Formula  Space group  System  Method  Remark  Result
RbZn2(HPO4)(PO4)  P-1  F_O, in the growth limit that most favours this defect  ML-r2SCAN with HSE06 band edges  further charges may be stable  defect formation energy E^f for a mid-gap Fermi level 1.3 eV
Ba2Cd2Sb2O  P6_3/mmc  -  ML-r2SCAN and r2SCAN+rVV10  -  static relative permittivity 19
Lu2In3P5  P6_122  -  ML-DFT-r2SCAN  -  static relative permittivity 27
fcc Cu (100) deposited on trigonal BaMg2P2 (10-11)  -  -  ML-r2SCAN+rVV10 with HSE06 band edges  this method failed a lab check  barrier height ΦBn 0.2 eV